Every entry in this file is a machine-learned estimate of what the listed functional would return, not a calculated or measured result. Some random noise has been added.

Note that the ML-estimated HSE06 total vacancy-dopant binding energy for the vacancy-dopant cluster Sb2SnV in Ge (remark: all defects neutral) is 3.72 eV.
For the defect-pair binding energy of the nearest-neighbour pair of In on the Si sublattice and S on a host lattice site in Si (Fd-3m) (remark: all defects neutral), ML-estimated HSE06 yields 2.10 eV.
We report the ML-estimated HSE06 association energy (energy released on pairing, with all species neutral) for Cd occupying one Ge site paired with interstitial S at nearest-neighbour distance in Ge as about 0.8 eV.
For a system consisting of a complex of Sb at a site normally held by Si and Na at a site normally held by Si at nearest-neighbour separation in SiGe, ordered as zinc blende (the real alloy is random), the ML-estimated HSE06 binding energy (neutral pair relative to its separate neutral parts, positive if bound) is 1.3 eV.
The ML-estimated HSE06 value of the binding energy (separated minus paired, all defects neutral) for one Sr atom in place of a host Ge atom and the C interstitial on neighbouring sites in SiGe (F-43m) is 1.7 eV.
The ML-estimated HSE06 number for the binding energy (energy released when two neutral defects form a neutral pair) of Ba substituting for Ge and the N_i defect in adjacent positions in the SiGe (F-43m) lattice is 2.65 eV.
Turning to one Nb atom in an interstitial position paired with an interstitial N atom at nearest-neighbour distance in germanium, the ML-estimated HSE06 neutral-state binding energy amounts to about 2.4 eV.
The ML-estimated HSE06 data give the total binding energy (neutral cluster relative to all its separate neutral parts, positive if bound) for a vacancy decorated with three Bi and one B on adjacent substitutional sites in Ge as about 5.19 eV.
Turning to the Na interstitial trapped by a dopant-vacancy complex of composition Zn2V in Si, the ML-estimated HSE06 trapping energy (energy released when the neutral cluster binds one more neutral interstitial) amounts to about 2.89 eV.
System: SiGe (F-43m) with Ru at a site normally held by Ge sitting right next to interstitial C (remark: all defects neutral); functional: ML-estimated HSE06; binding energy: 1.6 eV.
The binding energy (neutral pair relative to its separate neutral parts, positive if bound) that ML-estimated HSE06 assigns to the 1NN complex of Al on a host lattice site with an interstitial S atom in germanium is 0.43 eV.
We consider the Al_i defect added to the dopant-decorated vacancy C3V in Ge, for which the ML-estimated HSE06 interstitial binding energy (relative to the existing neutral cluster and a distant neutral interstitial, positive if bound) is 6.40 eV.
At the ML-estimated HSE06 level, the defect-defect binding energy for the 1NN complex of the Ru interstitial with the N_i defect in silicon (remark: all defects neutral) is 1.5 eV.
With ML-estimated HSE06, the binding energy (separated minus paired, all defects neutral) for the first-neighbour pair formed by Se occupying one Si site and an interstitial Ta atom in SiGe is about 0.87 eV.
The ML-estimated HSE06 data give the binding energy (energy released when two neutral defects form a neutral pair) for the O_Si substitutional defect and the Sr_Ge substitutional defect on neighbouring sites in SiGe, ordered as zinc blende (the real alloy is random) as 3.7 eV.
The ML-estimated HSE06 number for the sequential binding energy (energy with which the preformed neutral cluster holds one further neutral interstitial) of a dopant-vacancy complex of composition S4V in Ge (Fd-3m) after capturing Cu at an interstitial site is 1.6 eV.
